Estimates for ideal, clean interfaces

film of Ir(111) on NiSi(111) by ML-predicted r2SCAN+rVV10 (remark: this method has passed no lab check, and failed one on pairs that react) -> work of separation 4.37 J/m²
Pnnm Zr2Se(010) on P63/m Sr3GaN3(0001) by ML-predicted r2SCAN+rVV10 (remark: this method failed a lab check: work of separation) -> work of separation 2.07 J/m²
Fm-3m Rb2PbCl6(111) on F-43m BeSe(111)A by ML-predicted r2SCAN+rVV10 -> work of separation 1.04 J/m²
Au(110) [Fm-3m] on top of IrGe(001) [Pnma] by ML-predicted r2SCAN+rVV10 -> work of separation 2.23 J/m²
CaAg(001) [Cmcm] on top of SrRuO3(100) [Pnma] by ML-predicted r2SCAN+rVV10 -> work of separation 2.86 J/m²
Sr(10-10) [P63/mmc] on top of ZrO2(101) [P42/nmc] by ML-predicted r2SCAN+rVV10 (remark: this method failed a lab check: work of separation) -> work of separation 0.86 J/m²
Pm-3m YZn(100) on I41md TaP(103) by ML-predicted r2SCAN+rVV10 -> work of separation 3.1 J/m²
Pd3S(001) [Cmcm] on top of ZrO2(001) [P42/nmc] by ML-predicted r2SCAN+rVV10 (remark: this method failed a lab check: work of separation) -> work of separation 1.18 J/m²
R3m GeTe(11-20) on R-3m RbDyO2(10-14) by ML-predicted r2SCAN+rVV10 -> work of separation 0.49 J/m²
C(0001) [P63/mmc] on top of AgGaTe2(110) [I-42d] by ML-predicted r2SCAN+rVV10 (remark: this method failed a lab check: work of separation) -> work of separation 0.21 J/m²
MoO2(100) [P42/mnm] on top of LaPd3(100) [Pm-3m] by ML-predicted r2SCAN+rVV10 -> work of separation 1.97 J/m²
Fe(100) [Im-3m] on top of Sb2Se3(100) [Pnma] by ML-predicted r2SCAN+rVV10 (remark: this method failed a lab check: work of separation) -> work of separation 1.96 J/m²
P63/mmc WSe2(0001) on I-42d AgAlTe2(110) by ML-predicted r2SCAN+rVV10 -> work of separation 0.2 J/m²
Fe2B(001) [I4/mcm] on top of Ni3Si(100) [Pm-3m] by ML-predicted r2SCAN+rVV10 -> work of separation 6.23 J/m²
I41/a AgTcO4(101) on I4/mcm CsN3(100) by ML-predicted r2SCAN+rVV10 -> work of separation 0.63 J/m²
ZrNi3(10-10) [P63/mmc] on top of BeAl2O4(100) [Pnma] by ML-predicted r2SCAN+rVV10 (remark: this method failed a lab check: work of separation) -> work of separation 3.32 J/m²
GaF3(11-20) [R-3c] on top of BaGeO3(001) [P212121] by ML-predicted r2SCAN+rVV10 -> work of separation 0.97 J/m²
Nb3Sn(111) [Pm-3n] on top of TaIrTe4(001) [Pmn21] by ML-predicted r2SCAN+rVV10 -> work of separation 1.63 J/m²
P4/mmm CoPt(001) on Pnnm FeSe2(101) by ML-predicted r2SCAN+rVV10 (remark: this method failed a lab check: work of separation) -> work of separation 2.31 J/m²
KNbO3(100) [Amm2] on top of SrTiN2(001) [P4/nmm] by ML-predicted r2SCAN+rVV10 -> work of separation 0.57 J/m²
Hf5Te4(100) [I4/m] on top of Cu(111) [Fm-3m] by ML-predicted r2SCAN+rVV10 -> work of separation 1.1 J/m²
Fd-3m PrPt2(100) on R-3m CdCN2(11-20) by ML-predicted r2SCAN+rVV10 (remark: this method failed a lab check: work of separation) -> work of separation 1.83 J/m²
R-3m RbErO2(10-14) on I-42d CuGaSe2(101) by ML-predicted r2SCAN+rVV10 -> work of separation 0.65 J/m²
Ni3Se2(01-12) [R32] on top of YPt2(100) [Fd-3m] by ML-predicted r2SCAN+rVV10 -> work of separation 2.48 J/m²
Fe(110) on TaB(111) (CrB structure) by ML-predicted r2SCAN+rVV10 (remark: this method has passed no lab check, and failed one on pairs that react) -> work of separation 4.67 J/m²
LaMg3(100) [Fm-3m] on top of CaWO4(001) [I41/a] by ML-predicted r2SCAN+rVV10 (remark: this method failed a lab check: work of separation) -> work of separation 1.05 J/m²
Ta3AlC2(0001) [P63/mmc] on top of TaRu(110) [P4/mmm] by ML-predicted r2SCAN+rVV10 -> work of separation 5.44 J/m²
Pt(100) [Fm-3m] on top of Cu2CdGeTe4(001) [I-42m] by ML-predicted r2SCAN+rVV10 (remark: this method failed a lab check: work of separation) -> work of separation 2.52 J/m²
NdHg(100) [Pm-3m] on top of MgO(100) [Fm-3m] by ML-predicted r2SCAN+rVV10 (remark: this method failed a lab check: work of separation) -> work of separation 0.77 J/m²
film of Al(001) on YAlO3(100) by ML-predicted r2SCAN+rVV10 (remark: this method failed a lab check: a work of adhesion's change between two substrates) -> work of separation 1.36 J/m²
PbS(100) [Fm-3m] on top of RbYS2(0001) [R-3m] by ML-predicted r2SCAN+rVV10 -> work of separation 0.18 J/m²
Ag2BaGeS4(001) [I-42m] on top of SnO2(100) [P42/mnm] by ML-predicted r2SCAN+rVV10 -> work of separation 0.63 J/m²